Surrogate-model predictions

HfZrO4 (HZO) [Pc], Cu_i–B_Zr, ordered arrangement of the alloy atoms by ML-DFT-HSE06 (remark: shallow levels aren't counted) => transition level above valence band (+2/+1) 0.93 eV